ML estimates for possibly hypothetical materials (not first-principles results)

| compound | symmetry | functional | result |
|---|---|---|---|
| cubic YCoAl3 | No. 221 | ML-r²SCAN | product of resistivity and mean free path 27.4 ×10⁻¹⁶ Ω m² |
| SrCaZrTiO6 | P21/c | ML-HSE06 | index of refraction (n) 2.12 |
| orthorhombic Pd2NGa | No. 59 | ML-r²SCAN | binding energy per atom relative to free atoms (SOC included) 4.16 eV per atom |
| trigonal CaZrV2O8 | No. 164 | ML-r²SCAN | single-crystal elastic constant C11 150 GPa |